Approximate values from a learned model (not calculations)

When BeCd2Te3 (space group Cc) is calculated with ML-r2SCAN+rVV10, the mean lattice thermal conductivity with one isotope of each element at 300 K by the Boltzmann equation in r2SCAN is 4.2 W/(m K).
We ran ML-r2SCAN on As12Ba21GeO5 (space group P2_1/c) (300 K) and found that its isotopically pure lattice thermal conductivity is 0.57 W/(m K).
We ran ML-r2SCAN on MoZnSnO4 (space group Imma) (at 300 K) and found that its isotopically pure lattice thermal conductivity is 10.7 W/(m K).
We ran ML-r2SCAN on O11SrTa4 (space group P6_322) (300 K) and found that its isotopically pure lattice thermal conductivity is 2.45 W/(m K).
We ran ML-r2SCAN on ClO3SeY (space group Pnma) (300 K) and found that its isotopically pure lattice thermal conductivity is 2.09 W/(m K).
When GaPo2Rb (space group Fmmm) (300 K) is calculated with ML-r2SCAN, the isotopically pure lattice thermal conductivity is 0.55 W/(m K).
When FeO3Rh (space group P6_3/mmc) (temperature: 300) is calculated with ML-r2SCAN, the mean lattice thermal conductivity with one isotope of each element at 300 K by the Boltzmann equation in r2SCAN is 43 W/(m K).
When Ra4Mg3ZnCl16 (space group P3m1) is calculated with ML-r2SCAN, the mean lattice thermal conductivity with one isotope of each element at 300 K by the Boltzmann equation in r2SCAN is 0.57 W/(m K).
We ran ML-r2SCAN on C3Ca4GeO15U (space group P1) (300 K) and found that its isotopically pure lattice thermal conductivity is 1.32 W/(m K).
When C8H10CuN8O6 (space group Pmm2) (300 K) is calculated with ML-r2SCAN+U, the isotopically pure lattice thermal conductivity is 1.57 W/(m K).
When Ba9H6Nd4O21Y6 (space group Imm2) is calculated with ML-r2SCAN, the mean lattice thermal conductivity with one isotope of each element at 300 K by the Boltzmann equation in r2SCAN is 1.86 W/(m K).
We ran ML-r2SCAN+rVV10 on CdSeS (space group P213) (temperature: 300) and found that its mean lattice thermal conductivity with one isotope of each element at 300 K by the Boltzmann equation in r2SCAN is 1.91 W/(m K).
When Zr3Zn20Sn2N20 (space group P21/m) (at 300 K) is calculated with ML-r2SCAN, the isotopically pure lattice thermal conductivity is 2.60 W/(m K).
When Cs6BeBi2Te (space group F-43m) (at 300 K) is calculated with ML-r2SCAN+rVV10, the isotopically pure lattice thermal conductivity is 0.41 W/(m K).
We ran ML-r2SCAN on As2BeGeO8 (space group I-4m2) (temperature: 300) and found that its mean lattice thermal conductivity with one isotope of each element at 300 K by the Boltzmann equation in r2SCAN is 11.0 W/(m K).
We ran ML-r2SCAN on BaGe2O6 (space group P4_2/mnm) (temperature: 300) and found that its mean lattice thermal conductivity with one isotope of each element at 300 K by the Boltzmann equation in r2SCAN is 4.8 W/(m K).